Machine-learning estimates, not calculations

Q: What does ML-r2SCAN+rVV10 give for a scandium monosilicide (010)/zinc chloride (010) stack (remark: this method failed a lab check: work of separation)?
A: The work of separation per unit area is 1.2 J/m².

Task: estimate the ML-r2SCAN+rVV10 result for a palladium (110)/cobalt monosilicide (100) stack.
Answer: work of separation per unit area 3.93 J/m²

Task: estimate the ML-r2SCAN+rVV10 result for an YGe (001)/aluminum (110) stack.
Answer: work of separation per unit area 1.9 J/m²

Task: estimate the ML-r2SCAN+rVV10 result for a HoAuSn (110)/bismuth oxychloride (001) stack.
Answer: work of separation per unit area 0.7 J/m²

Q: What does ML-r2SCAN+rVV10 give for a tantalum ditelluride (20-1)/lanthanum borate (011) stack (remark: this method failed a lab check: work of separation)?
A: The work of separation per unit area is 0.44 J/m².

Task: estimate the ML-r2SCAN+rVV10 result for a zinc (10-10)/Cu$_6$Sn$_5$ (110) stack.
Answer: work of separation per unit area 1.74 J/m²

Q: What does ML-r2SCAN+rVV10 give for a zirconium monotelluride (10-10)/vanadium diboride (10-11) stack?
A: The work of separation per unit area is 0.8 J/m².

Q: What does ML-r2SCAN+rVV10 give for a palladium monogermanide (111)/RbHoO$_2$ (10-11) stack (remark: this method failed a lab check: work of separation)?
A: The work of separation per unit area is 1.07 J/m².

Task: estimate the ML-r2SCAN+rVV10 result for a scandium arsenide (100)/KErS$_2$ (10-11) stack (remark: this method failed a lab check: work of separation).
Answer: work of separation per unit area 0.48 J/m²

Q: What does ML-r2SCAN+rVV10 give for an indium (101)/ilmenite-type calcium stannate (0001) stack (remark: this method failed a lab check: work of separation)?
A: The work of separation per unit area is 0.63 J/m².

Q: What does ML-r2SCAN+rVV10 give for Pnma ZrGe(010) on Pmmn CuTe(001)?
A: The work of separation per unit area is 1 J/m².

Task: estimate the ML-r2SCAN+rVV10 result for a Hf$_3$Al$_3$C$_5$ (0001)/ThRh$_3$ (100) stack.
Answer: work of separation per unit area 4.79 J/m²